Estimates, from a fitted model

Each compound, then its ML-estimated high-frequency dielectric constant
Rb2Zn6O7 (space group P42nm) 3.4
Sr2BNbO6 3.9
Ce2Cs5F13 2.2
Cs1.7K0.3CrO4 3.0
FeI2O8 4.2
Mg2Tm12Sr2O22 3.7
beryllium arsenide 9
cobalt(III) oxide 8
WNiV2Yb2O12 4.3
Cs3CuHgBr7 3.4
SnCaSe2 12
TiNa3O3S 3.0
Fe2Hg2O5 5.8
cobalt hydroxychloride 3.1
SiV4Se8 12
antimony phosphide 24